At the ML-r2SCAN+rVV10 shifted to the HSE06 gap level, Se11H9Cl2N3O5 [P-1, No. 2] shows a birefringence at a wavelength of 589 nm of 0.43.
At the ML-r2SCAN+rVV10 shifted to the HSE06 gap level, LiK2CsO2 [Pnnm, No. 58] shows a birefringence at a wavelength of 589 nm of 0.041.
At the ML-r2SCAN+U shifted to the HSE06 gap level, ScCu2LuO4 [P-3m1, No. 164] shows a birefringence at a wavelength of 589 nm of 0.187.
According to ML-r2SCAN+rVV10 shifted to the HSE06 gap, Sb32H40Cl4Co2Pd [P-1, No. 2] has a birefringence at a wavelength of 589 nm of 0.47.